Estimates, from a fitted model

For each compound: ML-estimated melting point [K]; ML-estimated bulk modulus [GPa]; ML-estimated linear coefficient of thermal expansion [ppm/°C]; ML-estimated Debye temperature [kelvin]; ML-estimated thermal conductivity [W/(cm K)]
KScSe2: 1592 44.4 17.1 277 0.0275
Ce3N4: 2009 132 10.2 374 0.0456
NdEr: 1404 39.4 12.3 167 0.103
V2Se9: 710 18.2 19.0 152 0.0161
LuGePd: 1849 125 13.3 263 0.134
W2N (P63/mmc): 2583 375 6.0 413 0.314
Yb$_{26}$Ru$_{8}$In$_{9}$: 1057 56 16.1 173 0.0128
Sr$_{6}$Ce$_{4}$Mg$_{2}$Ge$_{7}$: 1501 47.3 14.8 241 0.0120
Ba$_{14}$H$_{20}$CuF$_{12}$N$_{2}$O$_{2}$: 1014 35.5 20.2 246 0.0129
CaMg$_{2}$H$_{6}$: 997 48.2 13.1 618 0.050
MnSi2: 1498 152 11.0 729 0.103
Ho$_{26}$Rh$_{8}$Co$_{9}$: 1178 74 11.9 192 0.0104
KSb3: 693 15.8 26.0 157 0.0122
Re$_{2}$Sn: 1984 215 7.2 264 0.144
Zr2ON2: 2609 209 6.9 548 0.087
Eu$_{3}$As$_{2}$O$_{8}$: 1558 105 9.1 348 0.0347
Al0.04Pd2Sn0.96Yb: 1619 119 15.4 188 0.145
CBrI (Pnma): 402 10.4 31.5 122 0.0201
Mg$_{3}$GaGe$_{2}$: 976 54 16.4 374 0.0500
Sm$_{4}$TaNi$_{2}$: 1050 59 13.2 179 0.0105
LaSc: 1299 38.4 9.1 201 0.118
Na2W7O22: 1373 103 9.0 353 0.0273
Cu$_{12}$O$_{4}$Se$_{13}$: 786 53 14.9 199 0.0459
CsFe$_{2}$Br$_{5}$: 805 15.0 27.2 135 0.0076
PtPb3: 799 66 19.0 130 0.131
NbAg: 1618 148 10.6 291 0.443
Sc$_{2}$Al: 1654 75 12.5 420 0.137
Ge$_{2}$SbO$_{2}$I$_{3}$: 614 15.3 20.4 140 0.0104
PbI$_{4}$ (Pa-3): 523 11.2 34.4 97.0 0.00446
K2MoBr6: 786 14.7 33.5 136 0.0078
RbCaBr$_{3}$: 970 17.7 33.7 161 0.0085
Na$_{4}$TlPbIBr$_{6}$: 702 16.4 34.0 139 0.00287